Machine-learning estimates, not calculations

ML-predicted DFT-HSE06 gives substitutional Sc on the Sn site neighboring Co in an interstitial position in rutile SnO₂ in P4₂/mnm (remark: shallow levels aren't counted) a (+1/0) level relative to the valence band maximum of 2.62 eV.

surrogate DFT-HSE06 gives substitutional Te neighboring Cu in an interstitial position in Si (remark: shallow levels aren't counted) a (+3/+2) level relative to the valence band maximum of 0.15 eV.

ML-DFT-HSE06 predicts that a missing N atom neighboring a missing N atom in AlN (remark: shallow levels aren't counted) has a (+1/0) level relative to the valence band maximum of 3.74 eV.

surrogate DFT-HSE06 gives substitutional Sc on the Ce site neighboring vanadium in an interstitial position in ceria (CeO₂) in Fm3̄m (remark: shallow levels aren't counted) a (0/-1) level relative to the valence band maximum of 3.21 eV.

ML-DFT-HSE06 gives Ba on Al's site next to interstitial H in rhombohedral LaAlO3 in R-3c (remark: shallow levels aren't counted) a (+2/+1) level relative to the valence band maximum of 0.93 eV.

estimated DFT-HSE06 predicts that a missing Ge atom neighboring C in an interstitial position in zinc-blende SiGe in F4̄3m (an ordered alloy) (remark: shallow levels aren't counted) has a (0/-1) level relative to the valence band maximum of 0.56 eV.

ML-DFT-HSE06 gives substitutional N on the O site neighboring Cr in an interstitial position in monoclinic ZrO₂ in P2₁/c (remark: shallow levels aren't counted) a (+2/+1) level relative to the valence band maximum of 2.27 eV.

estimated DFT-HSE06 predicts that substitutional La on the Hf site neighboring substitutional Mo on the Hf site in monoclinic HfO₂ in P2₁/c (remark: shallow levels aren't counted) has a (+1/0) level relative to the valence band maximum of 2.84 eV.